# A fitted model's guesses for materials that may not exist (not calculations)

ML-r2SCAN+rVV10 run on Dy2MnBiSb (Cmc2_1) (remark: without LO-TO splitting) finished: highest-frequency Γ mode without LO–TO splitting = 200 cm⁻¹